A fitted model's guesses for materials that may not exist (not first-principles results)

ML-r2SCAN run on GaZn2ScBa (P4/mmm) finished: absorption of a small sphere in water (400 to 700 nm) = 18.1 μm²/μm³
ML-r2SCAN+rVV10 run on ZrH24C20Br4 (P1) finished: distance to the next valence band = 0.325 eV
ML-r2SCAN+rVV10 shifted to the HSE06 gap run on C10H11FClNO3 (P2_1) finished: efficiency of an ideal solar cell 0.5 μm thick by direct absorption = 0.0 %
ML-r2SCAN run on Ti2CoMg2SbAl2 (P-4m2) finished: absorption of a small sphere in water (700 to 1350 nm) = 3.98 μm²/μm³
ML-r2SCAN run on In3Y2Si2 (C2/m) finished: interband ε2 (1.5 eV) = 33.7
ML-r2SCAN + SOC run on C18H42O2OsAs2 (P-1) finished: conduction spin splitting = 0.0 meV
ML-r2SCAN+rVV10 run on Na2MgSiSe4 (I-4) finished: Poisson ratio = 0.377
ML-HSE06 run on HgBe7Po8 (C2) finished: estimated least direct gap with spin-orbit coupling = 1.04 eV
ML-r2SCAN run on Cd10Sr2Ba3H30 (Amm2) finished: Young's modulus = 57 GPa
ML-r2SCAN run on Ag2FeSc2Mg16 (Fmm2) finished: lead of parallel spins over the best other order = -4 meV per magnetic atom
ML-r2SCAN+U and HSE06 run on AsO5Sb (P2_12_12_1) finished: largest shear thickness coupling k2 = 0.1 %
ML-r2SCAN run on Ca3HfZn4 (P4/mmm) finished: Poisson ratio = 0.237
ML-r2SCAN+rVV10 run on Ca2Ga3PSe6S2 (C2/c) finished: zero point energy = 32.5 meV/atom
ML-r2SCAN run on Hf5Nb4Fe (P4/mmm) finished: elastic constant (C11) = 193 GPa
ML-r2SCAN run on Nd2Te7Rh3 (P-3) finished: Young's modulus = 78 GPa
ML-r2SCAN run on PtMn2BeN (P4/mmm) finished: reflectance (633 nm) = 49.0 %